Assume the ML-estimated Debye temperature of SrGe3Rh is 221 K.
# room-temperature ML-estimated Debye temperature Θ_D for Ba1 Ir2 O9 Sr3
value = '300 K'
Recall that the ML-estimated θ_D of Li0.88Nb3O1.14N2.86 is 470 K.
Ho1 In8 Pt4 is associated with an ML-estimated Debye temperature of 210 K.
The ML-estimated θ_D of As2 Ge2 Na1 is 214 K.
Lab notebook, p. 12: Co0.8Fe1.2CrGa (F-43m), ML-estimated Debye temperature = 460 K
One useful number: Ti3Al0.22Ga0.78 has an ML-estimated Debye temperature of 441 kelvin.
As for Al3 Na1 O12 Ru4 (Im-3), its ML-estimated Debye temperature is 640 K.